Surrogate-model predictions

ZnS (F-43m), vacancy-mediated Sb diffusion, zinc-blende, on Zn's site, paired with a vacancy of Zn, charge -1
functional: surrogate r2SCAN
migration barrier: 1.66 eV

bixbyite In2O3, complex of a single Cu atom replacing In and I occupying one O site at nearest-neighbour separation
functional: estimated HSE06
fixed-charge binding energy (q = +3): 2.2 eV

zinc-blende GaAs, complex of an extra H atom between lattice sites and the Li interstitial at nearest-neighbour separation
functional: surrogate HSE06
energy lowering upon pairing, H_i(-1) + Li_i(+1) → H_i–Li_i(0): 0.8 eV

β-Ga2O3, B occupying one Ga site directly beside Mo at a site normally held by Ga
functional: estimated HSE06
reaction energy gain for B_Ga(0) + Mo_Ga(+1) → B_Ga–Mo_Ga(+1): 0.22 eV

ZnTe, Si substituting Zn and migrating via a Zn vacancy, q = 0, zinc-blende
functional: estimated HSE06
migration enthalpy: 1.94 eV

rutile SnO2, complex of In substituting for Sn and a Sc atom occupying a Sn site
functional: ML-HSE06
remark: shallow levels aren't counted
location of ε(0/-1) above the valence band edge: 0.93 eV

germanium (Ge) (No. 227), vanadium interstitial migration, diamond-cubic, charge state 0
functional: ML-estimated r2SCAN meta-GGA
migration barrier: 0.85 eV

4H-SiC, 1NN complex of the O-on-C substitution with a single Y atom replacing C
functional: ML-predicted HSE06
energy lowering upon pairing, O_C(+2) + Y_C(-1) → O_C–Y_C(+1): 2.04 eV

α-Al2O3, single O vacancy adjacent to Br occupying one O site
functional: estimated HSE06
remark: shallow levels aren't counted
+2/+1 thermodynamic level below the CBM: 4.63 eV

diamond, interstitial C next to interstitial O
functional: surrogate HSE06
remark: shallow levels aren't counted
location of ε(+1/0) above the valence band edge: 1.23 eV

monoclinic HfO2, Se_O substitution paired with a Li_i interstitial
functional: estimated HSE06
binding energy (positive if they attract) (Se_O(0) + Li_i(-1) → Se_O–Li_i(-1)): 0.49 eV

HfZrO4 (Pc), Ta_Hf-Li_i pair, an ordered alloy
functional: ML-estimated HSE06
binding energy (positive if they attract) (between neutral defects): 0.69 eV

crystalline InGaZnO4, with Ga and Zn ordered in rows, N_O substitution paired with titanium at a zinc site
functional: surrogate HSE06
binding energy (positive if they attract) (Fermi level at the valence band's top): -2.49 eV

β-Si3N4 (P63/m), nearest-neighbor pair of a S_N substitution and carbon substituting for silicon
functional: ML-estimated HSE06
remark: shallow levels aren't counted
transition level above valence band (+1/0): 3.13 eV

alpha-GaN, first-neighbour pair formed by interstitial Fe and the Y-on-Ga substitution
functional: ML-HSE06
binding energy of the complex formed via Y_Ga(0) + Fe_i(+1) → Y_Ga–Fe_i(+1): 0.2 eV

2H-MoS2 (P63/mmc), Re_Mo substitution paired with a Ta atom occupying a Mo site
functional: ML-HSE06
defect-pair binding energy for Re_Mo(0) + Ta_Mo(-1) → Re_Mo–Ta_Mo(-1): -0.06 eV